Estimates for ideal, clean interfaces

estimated r2SCAN+rVV10 predicts that orthorhombic ScSi (010)/hexagonal LaCu2 (10-11) has a work of separation (WoS) of 2.1 J m⁻².
estimated r2SCAN+rVV10 gives Pnma Ni2Si(100) on P63/mmc Ru(10-10) a work of separation (WoS) of 4.5 J m⁻².
estimated r2SCAN+rVV10 predicts that cubic LaH2 (110)/monoclinic Sb2AsS2 (20-1) (remark: this method failed a lab check: work of separation) has a work of separation (WoS) of 1.5 J m⁻².
estimated r2SCAN+rVV10 gives L21 Co2MnGe (110)/monoclinic Ga2Se3 (010) (remark: this method failed a lab check: work of separation) a work of separation (WoS) of 1.5 J m⁻².
estimated r2SCAN+rVV10 gives a CuAu (101) coating on LiYF4 (112) (remark: this method failed a lab check: a work of adhesion's change between two substrates) an interfacial cleavage energy of 0.4 J m⁻².
estimated r2SCAN+rVV10 predicts that Fm-3m CdF2(111) on Pm-3m KMgF3(100) has a work of separation (WoS) of 0.6 J m⁻².
estimated r2SCAN+rVV10 gives I41/amd Mo2N(101) on I4/mcm Ta2Ni(211) a work of separation (WoS) of 5.8 J m⁻².
estimated r2SCAN+rVV10 predicts that Im-3m Ta(100) on Cmcm TiSi2(010) has a work of separation (WoS) of 4.5 J m⁻².
estimated r2SCAN+rVV10 gives orthorhombic PtGe2 (010)/B2 YAg (110) a work of separation (WoS) of 2.5 J m⁻².
estimated r2SCAN+rVV10 predicts that hexagonal Ru (0001)/cubic FeRh (110) has a work of separation (WoS) of 4.6 J m⁻².
estimated r2SCAN+rVV10 predicts that Pm-3m HoRh(110) on Pa-3 PdAs2(100) has a work of separation (WoS) of 2.6 J m⁻².
estimated r2SCAN+rVV10 predicts that cubic LaNi2 (110)/cubic CoSi (110) has a work of separation (WoS) of 3.3 J m⁻².
estimated r2SCAN+rVV10 gives Ibam Ti6Ge5(010) on Fd-3m LaNi2(100) a work of separation (WoS) of 2.8 J m⁻².
estimated r2SCAN+rVV10 predicts that α-Al (111)/trigonal Sm2O2Se (01-11) (remark: this method failed a lab check: work of separation) has a work of separation (WoS) of 1 J m⁻².
estimated r2SCAN+rVV10 predicts that cubic YP (100)/orthorhombic Ir3Si4 (100) has a work of separation (WoS) of 1.5 J m⁻².
estimated r2SCAN+rVV10 gives tetragonal Ta5Ge3 (110)/SiO2 (001) [P41212] (remark: this method failed a lab check: work of separation) a work of separation (WoS) of 2.6 J m⁻².